Please note that all values here are machine-learned estimates of the indicated method's results, not actual calculations or measurements. Some random noise has been added.

The work of separation after relaxation that ML-predicted r²SCAN+rVV10 assigns to Au(001) on ScB2(10-11) with 8.6e14 oxygen atoms per square centimetre trapped beneath the film (remark: this method has passed no lab check, and failed one on pairs that react) is 0.9 J m⁻².
The ML-predicted r2SCAN meta-GGA value of the bulk-to-interface segregation energy for one nitrogen atom in place of a host Si atom sitting between the NiB film and the Si(110) surface (remark: an idealized interface) is -2.6 eV.
The ML-predicted r²SCAN+rVV10 functional places the relaxed work of separation (impurity left on the energetically preferred surface) for a layer of In(101) on a substrate of Nb-terminated Nb2AlC(0001) with boron at 3/4 monolayer coverage sandwiched between them (remark: this method has passed no lab check, and failed one on pairs that react) at 2.5 J m⁻².
Using ML-predicted HSE06 hybrid DFT, we find that the binding energy (positive if they attract) (between neutral defects) for Ag on Ge's site next to interstitial Fe in zinc-blende SiGe (F-43m, an ordered alloy) is 0.96 eV.
Q: What is the ML-predicted r2SCAN meta-GGA segregation energy (negative when the best interface site is more stable than a site inside the semiconductor) for a single carbon interstitial at the interface of W on Si(111) (remark: an idealized interface)? A: -2.2 eV.
In ML-predicted HSE06 hybrid DFT, the binding energy E_b (isolated defects minus complex) for neutral pair from neutral constituents associated with S-site Cl paired with O in an interstitial position in cubic ZnS is about 2.7 eV.
Property: capture energy (drop in energy on adding one neutral interstitial to the neutral cluster); system: the BeV cluster in diamond cubic elemental silicon (Fd-3m) after capturing titanium at an interstitial site; ML-predicted HSE06 hybrid DFT value: 3.6 eV.
The association energy for neutral pair from neutral constituents (positive = bound) for Sn-site Ta paired with an interstitial H atom in α-tin monoxide, according to ML-predicted HSE06 hybrid DFT, is 1.76 eV.
Question: For a complex of one vacancy and three Al on adjoining lattice sites in diamond-cubic Ge (Fd-3m) (remark: all defects neutral), what is the total vacancy-dopant binding energy in ML-predicted HSE06 hybrid DFT? Answer: about 1.8 eV.
At the ML-predicted HSE06 hybrid DFT level, the binding energy (positive if they attract) (between neutral defects) for a pair made of a Ga atom occupying a Si lattice site and a Re atom occupying a Ge lattice site in zinc-blende Si0.5Ge0.5 (#216, ordered alloy phase) is about -0.1 eV.
ML-predicted r2SCAN meta-GGA relaxed work of adhesion for W(110) bonded to ZrN(001) with nitrogen impurities at 1.3e15 cm⁻² in between (remark: not checked against measurements): about 2.5 J m⁻².
The entry for the vacancy-centred S2PV cluster in germanium records the ML-predicted HSE06 hybrid DFT total complex binding energy (summed formation energies of the neutral constituents minus that of the neutral cluster) as 5.94 eV.
In this work, the dopant segregation energy (best interface site relative to the semiconductor interior, negative if the interface is preferred) for an extra platinum atom between lattice sites placed at the Cd-on-Si(111) interface (remark: an idealized interface) at the ML-predicted r2SCAN meta-GGA level is about -2.0 eV.
The value we adopt for the ML-predicted r2SCAN meta-GGA impurity-modified work of separation of an overlayer of TiN(001) on rock salt-structured TaN(110) with carbon at an areal density of 6.4 nm^-2 at the buried interface (remark: not checked against measurements) is 1.21 J m⁻².
Turning to the Mg–Pt complex (Mg$_\text{Si}$–Pt$_\text{i}$) in silicon-I, the ML-predicted HSE06 hybrid DFT complex binding energy (positive means attraction) for neutral pair from neutral constituents amounts to 2.9 eV.
The value we adopt for the ML-predicted HSE06 hybrid DFT complex binding energy for neutral defects (isolated defects minus complex) of a Ti–Pd defect pair (Ti_i–Pd_i) in diamond cubic Si (Fd-3m) is 1.1 eV.
Note that the ML-predicted r2SCAN meta-GGA best-site segregation energy (interface minus semiconductor interior) for one lithium atom in an interstitial position at the plane of contact between IrSn and Ge(100) (remark: an idealized interface) is -0.80 eV.
Entry for the interface between Bi(0001) and Ta2Si(101) containing hydrogen at an areal density of 10.6 nm^-2 (remark: this method has passed no lab check, and failed one on pairs that react): ML-predicted r²SCAN+rVV10 film-substrate work of separation (including relaxation, with the impurity remaining on the surface where it is more stable) = about 0.85 J m⁻².
